The following values are all machine-learning estimates of the named functional's results, rather than calculations or measurements. Some random noise has been added.

For the amorphous Dy0.9Si0.1O1.55/SiGe(001) heterointerface hosting the Mo_i defect (remark: an idealized interface; a learned potential made the glass), the segregation energy per dopant atom at the ML-r2SCAN level of theory is -3.43 eV.
ML-r2SCAN predicts the interfacial work of separation (both surfaces relaxed, impurity retained by the one that binds it more strongly) for the Au(111)/WB(112) (α-MoB structure) junction incorporating a sheet density of 6.1e14 B atoms per cm² (remark: not checked against measurements) to be about 2.15 J/m2.
We consider the C interstitial located at the Si(111)/Cu boundary (remark: an idealized interface), for which the ML-r2SCAN dopant segregation energy is about -1.4 eV.
Checked the ML-r2SCAN segregation energy per dopant atom for amorphous Sc0.6La0.4O1.5 on Si(001) with substitutional Be on the Si site at the interface (remark: an idealized interface; a learned potential made the glass) and got -0.38 eV.
Going by ML-HSE06, the association energy (energy released on pairing, with all species neutral) for rhombohedral LaAlO3 containing the Na_La substitutional defect and one vanadium atom in an interstitial position as nearest neighbours should be about 6.42 eV.
The ML-r2SCAN functional places the best-site segregation energy (interface minus semiconductor interior) for a single Mo interstitial at the interface that Ge(001) forms with ZrSi2 (remark: an idealized interface) at about -3.0 eV.
